Machine-learning estimates, not calculations

surrogate r2SCAN+rVV10 run on film of HoTe(100) [Fm-3m] on Ti5Si4(001) [P4_12_12] finished: work of separation = 1.7 J/m²
surrogate r2SCAN+rVV10 run on Pnma BaBr2(100) on R3m GeTe(11-20) finished: work of separation = 0.3 J/m²
surrogate r2SCAN+rVV10 run on P63/mmc Tb(10-10) on P63mc AlN(11-20) (remark: this method failed a lab check: work of separation) finished: work of separation = 2.4 J/m²
surrogate r2SCAN+rVV10 run on film of GdSb(100) [Fm-3m] on LiCoO2(10-14) [R-3m] (remark: this method failed a lab check: work of separation) finished: work of separation = 1.7 J/m²
surrogate r2SCAN+rVV10 run on Al3Sc(111)/Si-ended Mo5Si3(110) (remark: this method has passed no lab check, and failed one on pairs that react) finished: work of separation = 2.4 J/m²
surrogate r2SCAN+rVV10 run on film of RbNdSe2(10-14) [R-3m] on AgGaS2(110) [I-42d] finished: work of separation = 0.5 J/m²
surrogate r2SCAN+rVV10 run on film of Nb3Se4(10-10) [P6_3/m] on CoAl(110) [Pm-3m] finished: work of separation = 1.7 J/m²
surrogate r2SCAN+rVV10 run on film of Ti3O(0001) [P-31c] on NbGe2(0001) [P6_222] finished: work of separation = 4.7 J/m²